These calculated values have been blurred a little, so none is exact

When the Sc-In pair (ScHf–InHf) in monoclinic HfO2 is calculated with approximate hybrid DFT (HSE06), the binding energy Eb for (In_Hf–Sc_Hf)^-1 formed from In_Hf^0 + Sc_Hf^-1 (positive if bound) is -0.19 eV.

When Be on Al's site next to a vacancy of Al in wurtzite AlN (P63mc) is calculated with approximate hybrid DFT (HSE06) (remark: Be_Al–v_Al can rearrange into a lower defect; v_Al can rearrange into a lower defect), the binding energy Eb for (Be_Al–Va_Al)^-2 formed from Be_Al^-1 + Va_Al^-1 (positive if bound) is 0 eV.